This document contains no calculations or measurements, only machine-learned estimates of what each named method would give. Some random noise has been added.

For the E_bind for neutral pair from neutral constituents (isolated defects minus complex) of a silicon vacancy neighboring a fluorine interstitial in zincblende SiGe (F-43m, ordered mixed crystal), ML-estimated HSE06 yields 1.3 eV.
With ML-estimated HSE06, the association energy for neutral pair from neutral constituents (positive means attraction) for Br_Si–Nb_i in zinc-blende Si0.5Ge0.5 (an ordered alloy) is 2.0 eV.
Using ML-estimated HSE06, we find that the binding energy of the complex (isolated defects minus complex) for neutral pair from neutral constituents for a vacancy of Si next to interstitial Zr in diamond cubic Si (Fd-3m) is 3.22 eV.
In the ML-estimated HSE06 description of a pair made of a substitutional Mg impurity and the Mn interstitial (Mg(Si)–Mn(i)) in elemental silicon-I, the binding energy (neutral pair from neutral constituents, positive means attraction) is 2.0 eV.
Here the binding energy of the complex for neutral defects (positive if bound) for the Zn-Zn pair (Znᵢ–Zn_Ge) in zinc-blende SiGe (F4̄3m, No. 216, an ordered alloy) is given by ML-estimated HSE06 as 1.51 eV.
For La on Si's site next to interstitial Pd in diamond cubic Si (Fd-3m), the complex binding energy (energy released on pairing) for neutral defects expected from ML-estimated HSE06 is about 2.32 eV.
System: the NAs2V cluster in diamond-cubic germanium; functional: ML-estimated HSE06; total binding energy (neutral cluster relative to all its separate neutral parts, positive if bound): 4.6 eV.
With the ML-estimated HSE06 functional, the pairing energy (neutral pair from neutral constituents, > 0 is attractive) for a substitutional H impurity paired with a substitutional Se impurity in Ge works out to 1.68 eV.
For C at an interstitial site added to the Al3V cluster in diamond cubic elemental silicon (Fd-3m, no. 227) (remark: all defects neutral), we find the ML-estimated HSE06 interstitial trapping energy to be about 5.7 eV.
The ML-estimated HSE06 functional places the binding energy (positive if they attract) (between neutral defects) for a defect pair of Fe on the Si site and the Hf interstitial (Fe$_\text{Si}$–Hf$_\text{i}$) in zinc-blende GeSi (ordered alloy) at 2.4 eV.
We consider interstitial Li held at the vacancy-dopant cluster Be4V in diamond cubic silicon, for which the ML-estimated HSE06 attachment energy (one extra neutral interstitial joining a neutral cluster, positive if bound) is 1.51 eV.
The ML-estimated HSE06 data give the sequential binding energy (energy with which the preformed neutral cluster holds one further neutral interstitial) for Ge (germanium) containing the Mn_i defect attached to a vacant site bordered by two B in substitutional positions as 4.3 eV.
At the ML-estimated HSE06 level, the binding energy (positive if they attract) (between neutral defects) for substitutional beryllium complexed with an interstitial niobium atom in diamond-cubic germanium (#227) is 1.8 eV.
Density functional theory with ML-estimated HSE06 puts the binding energy (positive if they attract) (between neutral defects) for the complex formed by an interstitial silver atom and an interstitial aluminum atom (Ag(i)–Al(i)) in α-Ge at about 0.65 eV.
The short answer is that the ML-estimated HSE06 E_bind (positive means attraction) for neutral defects for interstitial S next to interstitial W in diamond cubic Si (Fd-3m) is 0.46 eV.
According to ML-estimated HSE06, the E_bind for neutral defects (> 0 is attractive) for the nitrogen–nitrogen complex (N_Ge–N_Ge) in zinc-blende Si0.5Ge0.5 (F-43m, cubic, chemically ordered alloy) equals 1.6 eV.
We report the ML-estimated HSE06 pair binding energy (neutral defects, energy cost of separating the pair) for Zn_{i}–O_{Si} in zinc-blende Si0.5Ge0.5 (an ordered alloy) as 2.8 eV.
